Estimates, from a fitted model

Columns: ML-estimated band gap [eV]; ML-estimated microhardness [gigapascals]; ML-estimated shear modulus μ [GPa]; ML-estimated Debye temperature [K]; ML-estimated thermal conductivity [W/(m K)]
CaOsCO5 | 1.3, 5.2, 32, 340, 4.12
Y0.05La2.95GaCuSe7 | 1.9, 3.79, 27, 230, 0.82
TaCoO3 | 2.7, 9.5, 80, 440, 3.68
Zn2.85Cd0.15P2S8 | 3.1, 3.32, 21, 290, 1.79
Cd4As0.02P1.98Cl3 | 2.2, 1.73, 17, 190, 1.07
KCu(PTe3)2 | 0.9, 1.36, 9, 140, 0.85
CeBe3P3 | 0.44, 7.0, 62, 490, 7.2
AlGeSe | 1.7, 2.86, 22, 260, 11.5
LiHoSe2 | 2.8, 2.02, 28, 250, 2.28
Pb2B2O5 (space group P-1) | 3.7, 3.31, 22, 250, 1.94
Mg0.83Ca0.17O | 7.2, 8.5, 110, 830, 10.5
GaGe0.01Sb0.99 | 0.69, 4.32, 33, 270, 22.4
BiI0.21Br0.79 | 0.23, 0.59, 7.6, 110, 0.61
Ho2V2O7 | 1.3, 12.4, 90, 480, 2.26
Ge0.16Sn0.84S | 1.3, 0.90, 19, 220, 0.80
PbZr0.79Ti0.21O3 | 3.7, 5.4, 47, 330, 1.33
KFeCr2O8 | 1.5, 4.07, 20, 320, 2.83
Cd0.59Ni0.41S | 1.0, 1.88, 26, 240, 1.70
ClFeO2Pb | 2.0, 1.95, 23, 230, 2.37
rhombohedral RbH6AuF4O3 (space group R3m, #160) | 3.3, 1.26, 9, 220, 0.94
K1.97Cs0.03ZnSe2 | 3.4, 0.78, 11, 200, 1.21
CsBaHSeO5 | 4.8, 1.92, 14, 220, 0.93
KGa3P2Se2 | 2.2, 3.56, 22, 260, 2.83
Li3GaP2 | 2.2, 5.8, 42, 500, 6.1
SiS0.15Se1.85 | 2.0, 1.30, 7.5, 160, 2.70
Tl3CaSb3Te7 | 0.47, 0.57, 19, 170, 0.61
Rb2P2PdSe6 | 1.7, 1.15, 7.6, 150, 0.81
cubic Ta4AlSe8 (space group F-43m, #216) | 0.20, 4.97, 40, 240, 1.73
ReSO | 1.3, 10.7, 100, 420, 18.8
orthorhombic Sn0.7Ge0.3ZrS3 (space group Pnma, #62) | 1.5, 2.07, 21, 250, 1.16
Ag0.4K1.6MoO4 | 3.5, 2.01, 13, 250, 1.11
Ba2CaNiC2O8 | 4.1, 4.48, 41, 390, 1.98